{"compound": "(CaO)0.55(SiO2)0.45 glass", "method": "ML-r2SCAN with HSE06's shift", "remark": "a learned potential made the glass; this method failed a lab check", "estimated Tauc gap [eV]": 6.10}
{"compound": "AlP2O6F", "space_group": "C2/c", "method": "ML-DFT (r2SCAN)", "static dielectric constant": 5.30}
{"compound": "CeO2(110) (Fm-3m) with a Ge2Sb2Te5(0001) (P-3m1) overlayer, coincidence cell 2", "method": "ML-r2SCAN+rVV10", "remark": "this method failed a lab check", "work of separation [J/m²]": 0.35}
{"compound": "amorphous Sn35In34Zn31 oxide", "method": "ML-r2SCAN+rVV10", "remark": "a learned potential made the glass", "density [g/cm³]": 6.50}
{"compound": "WB deposited on SiGe(110)", "method": "ML-DFT (r2SCAN)", "interface energy [J/m²]": 1.65}
{"compound": "SnAlV4C2", "space_group": "P-6m2", "system": "(11-22)-oriented surface", "method": "ML-DFT (r2SCAN)", "adsorption energy of CO by r2SCAN [eV]": -2.11}
{"compound": "Ge", "space_group": "I4_1/amd", "system": "dilute Co dopant", "method": "ML-DFT (r2SCAN)", "heat of solution from its element [eV]": 0.81}
{"compound": "La6InGePt6", "space_group": "P3m1", "method": "ML-DFT (r2SCAN)", "estimated band gap [eV]": 0.00}
{"compound": "monolayer α-In2Se3 (tetrahedral In down) on As(01-12)", "method": "ML-r2SCAN+rVV10", "unrelaxed work of separation [J/m²]": 0.28}
{"compound": "AlSb/In0.5Ga0.5As heterostructure, (001) orientation, at the in-plane lattice constant of Si", "method": "ML-HSE06 + SOC", "remark": "this method failed a lab check", "hole barrier from the first layer into the second [eV]": 0.53}
{"compound": "Mg6Zn8Cu3Y2", "space_group": "R-3m", "method": "ML-DFT (r2SCAN)", "resistivity at 300 K [μΩ cm]": 16.0}
{"compound": "AuLa2", "space_group": "Pnma", "system": "(013)-oriented surface", "method": "ML-DFT (r2SCAN)", "work function [eV]": 2.91}